CsInTe2 in I-42d, tetragonal
functional: ML-evGW0
predicted band gap: 2.77 eV

Fd-3m YNi2(100) on F-43m TaRuSb(100)
functional: ML-r2SCAN+rVV10 with HSE06 band edges
remark: this method failed a lab check
electron barrier: 0.46 eV

amorphous Si4Sb27Se69
functional: an ML model of a learned potential
density: 4.87 g/cm³

lead(111) on top of strontium hafnate (001) (orthorhombic perovskite type)
functional: ML-r2SCAN+rVV10 with HSE06 band edges
electron barrier: 2.07 eV

amorphous Si93Zr7 oxynitride with 35% N
functional: ML-r2SCAN+rVV10
remark: a learned potential made the glass
formation energy: -2.24 eV/atom

CsAg3In4Te8 in P-4, tetragonal, temperature: 300
functional: ML-r2SCAN
mean lattice thermal conductivity with one isotope of each element at 300 K by the Boltzmann equation in r2SCAN: 0.56 W/(m K)

Cs2BiMoO4(PO4) in Ibca, orthorhombic, (011) surface, from the bulk band edges
functional: ML-HSE06
ionization potential: 6.04 eV

BaSr3Zr4B8O24 in Cm, monoclinic
functional: ML-r2SCAN
static permittivity: 11.9

Na15LuP5W4O34 in P-1, triclinic
functional: ML-HSE06
electronic permittivity: 2.84

CsCoNH6 in P6322, hexagonal
functional: ML-r2SCAN
predicted band gap: 0.66 eV

(0001)-oriented CaMgBeP2 surface in P3m1, trigonal
functional: ML-r2SCAN
surface energy: 0.72 J/m²

MgPb(BO3)2 in R-3, rhombohedral, native O interstitial
functional: ML-r2SCAN with HSE06 band edges
remark: further charges may be stable
transition level above valence band (+1/0): 1.08 eV

amorphous SiO2/HfO2 stack with an oxide layer whose cations are 75% barium and 25% phosphorus
functional: ML-r2SCAN
remark: a learned potential made the glass; this method failed a lab check; the HfO2 is largely crystalline
threshold shift: -1.179 V

1L molybdenum ditelluride channel with a Si0.8Nd0.2O1.9 dielectric
functional: ML-r2SCAN with hybrid band edges
remark: a learned potential made the glass; this method failed a lab check; 4f levels left out
electron barrier: 2.16 eV

gold(001) on top of C-terminated ditungsten carbide (110) (ζ-Fe2N type)
functional: ML-r2SCAN+rVV10
remark: this method failed a lab check
work of separation: 2.36 J/m²

monolayer PdSe2 on VS2
functional: ML-r2SCAN+rVV10
unrelaxed work of separation: 0.30 J/m²

amorphous As19Sb38Se43
functional: ML-r2SCAN+D3
remark: a learned potential made the glass
predicted gap without tail states: 1.34 eV

stannite-type Cu2CdSnTe4, Cd–Cu exchange defect, charge: 0
functional: ML-r2SCAN+rVV10
energy to exchange two nearby atoms: 0.18 eV

lead(001) on top of platinum silicide (111) (MnP type)
functional: ML-r2SCAN+rVV10
remark: this method failed a lab check
work of separation: 1.40 J/m²

ZrWO5 in P4/mnc, tetragonal
functional: ML-r2SCAN+rVV10
energy of formation: -2.82 eV per atom

amorphous Hf41H59 (mass density 2.073 g cm⁻³)
functional: ML-r2SCAN+rVV10
remark: a learned potential made the glass
formation energy: -0.49 eV/atom

Y2Te2S in C2/c, monoclinic
functional: ML-G0W0 with spin-orbit coupling
predicted band gap: 1.81 eV

Fm-3m Cu(111) on Cmcm Sr3Sn2O7(100), fit 2
functional: ML-r2SCAN+rVV10
remark: this method failed a lab check
work of separation: 0.80 J/m²

In0.6875Al0.125Ga0.1875P/magnesium sulfide heterostructure, strained to InP (110)
functional: ML-HSE06+SOC
remark: this method failed a lab check
hole barrier from the first layer into the second: 1.90 eV